A fitted model's guesses for materials that may not exist:

| formula | symmetry | method | remark | highest Γ-point phonon frequency [cm^-1] |
|---|---|---|---|---|
| BaCd2Sb2 | P-3m1 | ML-r2SCAN+rVV10 | without LO-TO splitting | 140 |
| La2Bi2CuPO2 | P4mm | ML-r²SCAN | without LO-TO splitting | 407 |
| La2YZrAs4 | P2/m | ML-r2SCAN+rVV10 | without LO-TO splitting | 220 |
| ZnICl | Immm | ML-r2SCAN+rVV10 | without LO-TO splitting | 288 |